Surrogate-model predictions

{"compound": "HfO2", "system": "S interstitial, q = 0, monoclinic", "method": "surrogate r2SCAN", "diffusion barrier [eV]": 1.73}
{"compound": "Al2O3", "space_group": "C2/m", "system": "vacancy-mediated P diffusion, θ-phase, on O's site, paired with a vacancy of O, charge +1", "method": "ML-estimated r2SCAN", "migration barrier [eV]": 3.25}
{"compound": "4H-SiC", "system": "complex of F on the C site and Te replacing a C atom", "method": "ML-predicted HSE06", "remark": "shallow levels aren't counted", "position of the 0/-1 level above the VBM [eV]": 2.89}